* P63/mmc K3Sb(0001) on F-43m TaRuSb(110): ML-r2SCAN+rVV10 (remark: this method failed a lab check) work of separation 0.95 J/m²
* single-layer PtSe2 supported on Hf(10-10): ML-r2SCAN+rVV10 unrelaxed work of separation 4.55 J/m²
* Ta3Ca on amorphous ZrO2: ML-r²SCAN (remark: a learned potential made the glass) unrelaxed work of separation 2.96 J/m²
* Pd in Mo at 600 K: ML-r²SCAN free energy of segregation to grain boundaries -1.17 eV
* non-crystalline 58.1SiO2–21.6Li2O–13.5La2O3–6.8MgO (mol%): ML-r2SCAN+rVV10 (remark: a learned potential made the glass) density 3.58 g/cm³
* trigonal MnCoSi [P3m1]: ML-GGA-PBEsol resistivity at 300 K 50 μΩ cm
* ZnO(0001)/La interface: ML-r²SCAN interface energy -7.06 J/m²
* rhombohedral Au5In2(01-12) surface [R-3m]: ML-r²SCAN work function 4.59 eV
* monoclinic Y3SiAg4Pt5 [P21]: ML-r²SCAN energy of formation -0.81 eV per atom
* orthorhombic GaNb3N6 [Cmc21]: ML-r²SCAN mean electron mass 0.94 electron masses
* orthorhombic CaNb2Se4 [Pbcm]: ML-r²SCAN predicted band gap 0.67 eV
* bcc Na(100) on spinel MgIn2S4(100): ML-r2SCAN+rVV10 with HSE06 band edges (remark: this method failed a lab check) electron barrier 0.05 eV
* Fdd2 Ag2O3(010) on P-4m2 AlGaAs2(100) [zincblende (110)]: ML-r2SCAN+rVV10 with HSE06 band edges valence offset (film less substrate) -1.08 eV
* tetragonal BaSmNiN4(103) surface [I4mm]: ML-r²SCAN surface energy 0.73 J/m²
* non-crystalline 81.7TiO2–11.2La2O3–7.1Nb2O5 (mol%): ML-r2SCAN+rVV10 (remark: a learned potential made the glass) formation energy -3.38 eV/atom
* FeAsO4 [I4/m]: ML-r2SCAN+U and HSE06 static permittivity 10.4